Machine-learning estimates, not calculations

{"formula": "polar orthorhombic hafnium oxide", "sg": "Pca2₁, no. 29", "case": "Mn hopping between interstitial positions, q=+1", "xc": "ML-HSE06", "migration barrier [eV]": 2.45}
{"formula": "monoclinic zirconia", "sg": "P2₁/c, no. 14", "case": "vanadium hopping between interstitial positions, q=+1", "xc": "ML-HSE06", "migration barrier [eV]": 2.63}
{"formula": "diamond-cubic carbon", "sg": "Fd3̄m, no. 227", "case": "diffusion of the Be_C-V_C complex, q=+2", "xc": "ML-predicted r2SCAN", "migration barrier [eV]": 5.07}
{"formula": "bixbyite yttrium oxide", "sg": "Ia3̄, no. 206", "case": "S hopping between interstitial positions, q=0", "xc": "ML-predicted r2SCAN", "migration barrier [eV]": 1.21}